{"formula": "Re (0001) contact to 1L MoTe2", "xc": "ML-r2SCAN+rVV10", "rigid work of separation [J/m²]": 1.42}
{"formula": "TaN (110) contact to 1L SnS2", "xc": "ML-r2SCAN+rVV10", "rigid work of separation [J/m²]": 6.62}